## Hf4CN (I4_1md, tetragonal), neutral vacancy on the N sublattice, nitrogen-rich environment
ML-r2SCAN results
formation energy: 4.15 eV

## TlScH4 (C2/c, monoclinic), neutral vacancy on the Tl sublattice, thallium-rich environment
ML-r2SCAN results
formation energy: 0.87 eV

## SrYNi2As2 (P-3m1, trigonal), neutral vacancy on the Ni sublattice, nickel-rich environment
ML-r2SCAN results
formation energy: 0.35 eV

## TiMnAuP (P4/mmm, tetragonal), neutral vacancy on the Ti sublattice, titanium-rich environment
ML-r2SCAN results
formation energy: 2.19 eV

## Sr3LiSnP3O12 (P-1, triclinic), neutral vacancy on the Sn sublattice, tin-rich environment
ML-r2SCAN results
formation energy: 2.41 eV

## ZrNbTe3 (P2_1/m, monoclinic), neutral vacancy on the Zr sublattice, zirconium-rich environment
ML-r2SCAN+rVV10 results
formation energy: 2.18 eV

## SnIr4B4 (P4_2/n, tetragonal), neutral vacancy on the B sublattice, boron-rich environment
ML-r2SCAN results
formation energy: 0.87 eV

## CdTi4(VO4)6 (P-1), neutral O vacancy, O-rich
ML-r2SCAN results
formation energy: 3.47 eV

## Cs6PdF12 (R-3, rhombohedral), neutral vacancy on the Cs sublattice, cesium-rich environment
ML-r2SCAN+rVV10 results
formation energy: 5.55 eV

## Ti5Al4C7 (R-3m), neutral Ti vacancy, Ti-rich
ML-r2SCAN results
formation energy: 5.72 eV

## CaIn2As2 (P6_3/mmc, hexagonal), neutral vacancy on the As sublattice, arsenic-rich environment
ML-r2SCAN results
formation energy: 3.00 eV

## Sb2O5 (P2_1, monoclinic), neutral vacancy on the O sublattice, oxygen-rich environment
ML-r2SCAN results
formation energy: 2.30 eV

## Cd2TeSe (R3m, rhombohedral), neutral vacancy on the Cd sublattice, cadmium-rich environment
ML-r2SCAN+rVV10 results
formation energy: 2.64 eV

## Sn2AsP (R3m, rhombohedral), neutral vacancy on the P sublattice, phosphorus-rich environment
ML-r2SCAN results
formation energy: 1.40 eV

## Ba4Ti4O11 (P1, triclinic), neutral vacancy on the O sublattice, oxygen-rich environment
ML-r2SCAN+U results
formation energy: 5.83 eV

## Hf4RhN2 (Cmcm), neutral N vacancy, N-rich
ML-r2SCAN results
formation energy: 4.20 eV

## HAg2Ga (Fm-3m, cubic), neutral vacancy on the Ag sublattice, silver-rich environment
ML-r2SCAN results
formation energy: 0.01 eV

## TaMo3Se2O6 (Pmm2, orthorhombic), neutral vacancy on the Se sublattice, selenium-rich environment
ML-r2SCAN+rVV10 results
formation energy: 2.58 eV

## takedaite (Ca3(BO3)2), neutral vacancy on the Ca sublattice, calcium-rich environment
ML-r2SCAN results
formation energy: 9.96 eV

## Y6SbTe3S2 (C2/m, monoclinic), neutral vacancy on the S sublattice, sulfur-rich environment
ML-r2SCAN results
formation energy: 4.83 eV

## ZrIr (Pmma), neutral Zr vacancy, Zr-rich
ML-r2SCAN results
formation energy: 3.02 eV

## NaSr3GaAs2Se2 (P21/c), neutral Se vacancy, Se-rich
ML-r2SCAN+rVV10 results
formation energy: 5.14 eV

## MgZr5C6 (C2/m), neutral C vacancy, C-rich
ML-r2SCAN results
formation energy: -0.09 eV

## FeAsGe (Fddd, orthorhombic), neutral vacancy on the As sublattice, arsenic-rich environment
ML-r2SCAN results
formation energy: 1.51 eV

## Ca18Mg3Zn10In5 (Cmmm, orthorhombic), neutral vacancy on the Ca sublattice, calcium-rich environment
ML-r2SCAN results
formation energy: 1.19 eV

## Hf2VPtN (Pccm), neutral N vacancy, N-rich
ML-r2SCAN results
formation energy: 4.34 eV

## Ra2InNbO6 (Fm-3m, cubic), neutral vacancy on the O sublattice, oxygen-rich environment
ML-r2SCAN results
formation energy: 5.07 eV

## MnGa2AsO8 (Cmmm, orthorhombic), neutral vacancy on the O sublattice, oxygen-rich environment
ML-r2SCAN+U results
formation energy: 0.56 eV

## Na4Y3BiS8 (R-3m), neutral Na vacancy, Na-rich
ML-r2SCAN+rVV10 results
formation energy: 3.76 eV

## Ta2TeSe8 (R-3m), neutral Se vacancy, Se-rich
ML-r2SCAN+rVV10 results
formation energy: 0.71 eV

## Li2SrYb3Ru2O12 (P1, triclinic), neutral vacancy on the O sublattice, oxygen-rich environment
ML-r2SCAN results
formation energy: 1.29 eV

## V3YLa8O16 (Pm, monoclinic), neutral vacancy on the O sublattice, oxygen-rich environment
ML-r2SCAN results
formation energy: 6.28 eV